amorphous 35ZrO₂-35SnO₂-30BaO (mol%) by ML-r²SCAN with HSE06's shift (remark: a learned potential made the glass; this method failed a lab check) => predicted Tauc gap energy ET 4.3 eV
amorphous 52ZrO₂-48TeO₂ (mol%) by ML-r²SCAN with HSE06's shift (remark: a learned potential made the glass; this method failed a lab check) => predicted Tauc gap energy ET 3.9 eV
a-Ba₀.₆₁Y₀.₃₄Si₀.₀₅O₀.₅₂₄N₀.₄₆₄ by ML-r²SCAN+rVV10 (remark: a learned potential made the glass) => dens. 5.2 g/cm3
rhombohedral ordered Cd₀.₈Hg₀.₂Te [#160], cobalt atom occupying a cadmium lattice site by ML-HSE (remark: further charges may be stable) => E(0/+) - E_VBM 0.0 eV
monoclinic Sr₂Al₂GeO₇ [#4], (121̄) surface plane by ML-r²SCAN => ionization energy 5.9 eV
amorphous Sb25Ag75 by ML-r²SCAN with HSE06's shift (remark: a learned potential made the glass; this method failed a lab check) => predicted Tauc gap energy ET 1.6 eV
trigonal Se [#152], substitutional fluorine by ML-HSE (remark: further charges may be stable) => E(-/0) - E_VBM 0.8 eV
Al₃Sc(111) on top of orthorhombic perovskite-structured LaScO₃(010) by ML-r²SCAN+rVV10 with HSE06 band edges => electron injection barrier 2.3 eV